Output of a DFT surrogate for possibly hypothetical materials (not simulated directly).

| formula | symmetry | case | theory | remark | result |
|---|---|---|---|---|---|
| Hf0.57Ta0.22Si0.16La0.05O2.085 glass | - | - | ML-r²SCAN with HSE06's shift | a learned potential made the glass; this method failed a lab check | estimated optical gap E_opt from Tauc extrapolation 5.11 eV |
| CaZnRhO4 | Imma | (112) surface | ML-r2SCAN | - | surface energy 1.13 J/m2 |